Surrogate-model predictions

Task: estimate the ML-predicted r2SCAN+rVV10 result for BaZrO<sub>3</sub>(110) with a LaCuOSe(100) overlayer.
Answer: work of separation W<sub>sep</sub> 0.97 J m-2

Task: estimate the ML-predicted r2SCAN+rVV10 result for Ta(110) in contact with NbB(111) (remark: this method has passed no lab check, and failed one on pairs that react).
Answer: work of separation W<sub>sep</sub> 5.05 J m-2

Task: estimate the ML-predicted r2SCAN+rVV10 result for CoGe<sub>2</sub>(111) with a Nb<sub>2</sub>C(100) overlayer.
Answer: work of separation W<sub>sep</sub> 3.02 J m-2

Q: What does ML-predicted r2SCAN+rVV10 give for Mg<sub>3</sub>Sb<sub>2</sub>(10-11) with a KNdTe<sub>2</sub>(0001) overlayer?
A: The work of separation W<sub>sep</sub> is 0.45 J m-2.

Task: estimate the ML-predicted r2SCAN+rVV10 result for V<sub>2</sub>MoO<sub>8</sub>(010) with a NiMnSb(111) overlayer (remark: this method failed a lab check: work of separation).
Answer: work of separation W<sub>sep</sub> 3.17 J m-2

Q: What does ML-predicted r2SCAN+rVV10 give for CuAl(001) with a LiPb(01-12) overlayer?
A: The work of separation W<sub>sep</sub> is 1.72 J m-2.

Q: What does ML-predicted r2SCAN+rVV10 give for Li(110) with a Cu(111) overlayer?
A: The work of separation W<sub>sep</sub> is 2.07 J m-2.

Task: estimate the ML-predicted r2SCAN+rVV10 result for Ca<sub>3</sub>PN(100) with a Nb(110) overlayer (remark: this method failed a lab check: work of separation).
Answer: work of separation W<sub>sep</sub> 1.79 J m-2

Q: What does ML-predicted r2SCAN+rVV10 give for TiO<sub>2</sub>(100) (P4<sub>2</sub>/mnm) with a BaZrN<sub>2</sub>(001) overlayer?
A: The work of separation W<sub>sep</sub> is 0.74 J m-2.

Task: estimate the ML-predicted r2SCAN+rVV10 result for Y<sub>2</sub>C(0001) with a Nb<sub>2</sub>GaC(10-10) overlayer.
Answer: work of separation W<sub>sep</sub> 1.82 J m-2

Q: What does ML-predicted r2SCAN+rVV10 give for NaF(100) with a Hf(10-10) overlayer (remark: this method failed a lab check: work of separation)?
A: The work of separation W<sub>sep</sub> is 1.18 J m-2.

Q: What does ML-predicted r2SCAN+rVV10 give for ZrSi<sub>2</sub>(021) with an Ir<sub>3</sub>Si<sub>4</sub>(100) overlayer?
A: The work of separation W<sub>sep</sub> is 2.74 J m-2.